an ML model of the study of adsorption in HSE06 (starting from r2SCAN's structures) predicts that BaSrMg4(110) surface (space group F-43m) has an energy of adsorption of CO from the Heyd–Scuseria–Ernzerhof (HSE06) functional of -1.10 eV.

ML-RPBE gives Hf3OsRuAu2(114) surface (space group I4mm) a ΔE_C (RPBE) of 1.86 eV.

ML-DFT (r2SCAN) gives the (001) surface of NaIn2AsS2 (space group I-4m2) a meta-GGA (r2SCAN) adsorption energy for *H of 1.27 eV.

an ML model of the study of adsorption in HSE06+D4 (starting from r2SCAN+rVV10's structures) gives the (100) surface of Co3InN (space group Pm-3m) a ΔE_ads of O (HSE06-D4) of 0.82 eV.

ML-RPBE gives ScAgAu2(001) surface (space group Pmmn) a CO adsorption energy using the revised PBE functional of Hammer, Hansen and Nørskov of -0.49 eV.

ML-RPBE predicts that Ca2Co3Ag2Sn10(112) surface (space group I-4m2) has an OH adsorption energy using the revised PBE functional of Hammer, Hansen and Nørskov of -0.53 eV.

ML-RPBE gives the (010) surface of BaRu3Pt3O12 (space group P-1) a ΔE_N (RPBE) of 1.15 eV.

ML-RPBE predicts that La3SbTe3(11-26) surface (space group R3m) has a ΔE_N (RPBE) of 0.11 eV.

an ML model of the study of adsorption in HSE06 (starting from r2SCAN's structures) gives ScMnSi2(111) surface (space group P4/mmm) a DFT-HSE06 adsorption energy of atomic hydrogen of -0.40 eV.

ML-RPBE predicts that the (001) surface of Nb5RuPt4 (space group P4/mmm) has a ΔE_H (RPBE) of -0.49 eV.

an ML model of the study of adsorption in HSE06 (starting from r2SCAN's structures) gives EuErMn14O24(110) surface (space group Im-3) an energy of adsorption of OH from the Heyd–Scuseria–Ernzerhof (HSE06) functional of 0.39 eV.

ML-DFT (r2SCAN) gives Ag3Ni3TeO8(131) surface (space group C2/m) a meta-GGA (r2SCAN) adsorption energy for *H of -1.44 eV.

ML-DFT (r2SCAN) gives Zr3NbC4(010) surface (space group Cmmm) a meta-GGA (r2SCAN) adsorption energy for *H of -0.42 eV.

an ML model of the study of adsorption in HSE06 (starting from r2SCAN+rVV10's structures) gives Zintl phase sodium thallide(110) surface a DFT-HSE06 adsorption energy of atomic hydrogen of 0.16 eV.

ML-RPBE predicts that ErPt2Ga(10-13) surface (space group P63/mmc) has a ΔE_O (RPBE) of -1.13 eV.

ML-DFT (r2SCAN) gives Sc4C2As(001) surface (space group Cmcm) a meta-GGA (r2SCAN) adsorption energy for *O of -3.59 eV.

ML-RPBE gives Sc2Sb(001) surface (space group I4/mmm) an OH adsorption energy using the revised PBE functional of Hammer, Hansen and Nørskov of -1.43 eV.

ML-RPBE predicts that Hf6Co2Au(101) surface (space group Immm) has a ΔE_S (RPBE) of -3.34 eV.

an ML model of the study of adsorption in HSE06 (starting from r2SCAN's structures) gives La2HAsO2(010) surface (space group Cmcm) an energy of adsorption of CO from the Heyd–Scuseria–Ernzerhof (HSE06) functional of -0.35 eV.

ML-DFT (r2SCAN) predicts that CaPdAuSi2(001) surface (space group I-4m2) has a meta-GGA (r2SCAN) adsorption energy for *H of -0.33 eV.

ML-RPBE gives Y4AgGa3(102) surface (space group P4/mmm) a ΔE_O (RPBE) of -2.54 eV.

an ML model of the study of adsorption in HSE06+D4 (starting from r2SCAN's structures) gives the (130) surface of CaFeN3 (space group Cmcm) a ΔE_ads of H (HSE06-D4) of -0.40 eV.

an ML model of the study of adsorption in HSE06+D4 (starting from r2SCAN's structures) predicts that Na2ZrN2(0001) surface (space group P-3m1) has a HSE06-D4 adsorption energy of CO of -0.77 eV.

ML-DFT (r2SCAN) gives ZrCr2Si6(021) surface (space group C222) a H2O adsorption energy (r2SCAN) of -0.63 eV.